Machine-learning estimates.

[ML-r2SCAN] Ca₄Zr₃Al₃Zn₂Pd₈ (I4̄3m, no. 217): Q_LSP (−ε′/ε″) at 633 nm = 0.25
[ML-r2SCAN] Sc₃SbTe₂ (R3̄m, no. 166): Q_LSP (−ε′/ε″) at 633 nm = 0.02
[ML-r2SCAN] Tm₆Ir₂Al (Immm, no. 71): Q_LSP (−ε′/ε″) at 633 nm = 0.09
[ML-r2SCAN] CeIn₂ (I4/mmm, no. 139): Q_LSP (−ε′/ε″) at 633 nm = 0.17
[ML-r2SCAN] Ni₅AsB₂ (I4/mcm, no. 140): Q_LSP (−ε′/ε″) at 633 nm = 0.16
[ML-r2SCAN] Sr₂Pd₅In₅ (R3̄m, no. 166): Q_LSP (−ε′/ε″) at 633 nm = 1.02
[ML-r2SCAN] Ca2Au2Ru3 (C2/m): Q_LSP (−ε′/ε″) at 633 nm = 0.14
[ML-r2SCAN] NbVAl₂ (I4/mmm, no. 139): Q_LSP (−ε′/ε″) at 633 nm = 0.19